Read every value below as a machine-learned estimate of what the stated method would give, not as a calculation or measurement. Some random noise has been added.

For a system consisting of the chromium-lithium pair (Crᵢ–Liᵢ) in rhombohedral lanthanum aluminium oxide (R3̄c), the surrogate HSE06 E_bind for neutral pair from neutral constituents (isolated defects minus complex) is about 0.9 eV.
For Cu on Hf's site next to P on O's site in HfO2 (Pca21), we find the surrogate HSE06 E_b for neutral pair from neutral constituents (> 0 is attractive) to be about 4.4 eV.
The surrogate HSE06 value of the binding energy Eb for neutral pair from neutral constituents (energy released on pairing) for the vacancy–F complex (Va_O–F_i) in sinoite (disilicon dinitride oxide) is 6.0 eV.
The surrogate HSE06 functional places the association energy for neutral defects (> 0 is attractive) for the Mo_{Cd}-Nbᵢ complex in zinc-blende cadmium(II) telluride at about 2.6 eV.
The table lists the surrogate HSE06 binding energy Eb (neutral defects, > 0 is attractive) for Ag substituting for Ce neighboring Ti in an interstitial position in ceria (cerium dioxide) (Fm3̄m) as about 5.7 eV.
If you need the defect-defect binding energy for the nearest-neighbour configuration of titanium occupying one W site and a single platinum adatom in monolayer WSe$_2$ (remark: all defects neutral), surrogate HSE06 gives 1.52 eV.
For the Eb (neutral defects, energy released on pairing) for La on Cu's site next to interstitial H in Cu2O (Pn-3m), the surrogate HSE06 value is 1.2 eV.
The pair binding energy (neutral pair from neutral constituents, positive means attraction) that surrogate HSE06 assigns to the aluminum–bismuth complex (Al_Zr–Bi_O) in HfZrO4 (Pc, #7, an ordered alloy) is about 3.87 eV.
The entry for Zr(i)-H(i) in anatase titanium dioxide records the surrogate HSE06 complex binding energy (neutral defects, positive if bound) as 0.13 eV.
Density functional theory with surrogate HSE06 puts the association energy (neutral pair from neutral constituents, positive if bound) for the ruthenium interstitial complexed with the scandium interstitial in zinc-blende ZnS at about 2.4 eV.
If surrogate HSE06 is used for a C atom occupying a N lattice site neighboring an interstitial Nb atom in aluminum nitride, the resulting complex binding energy (neutral defects, energy cost of separating the pair) is 5.7 eV.
Applied to Bi on O's site next to P on N's site in Si2N2O (Cmc21), surrogate HSE06 gives the pairing energy (isolated defects minus complex) for neutral defects as 0.46 eV.
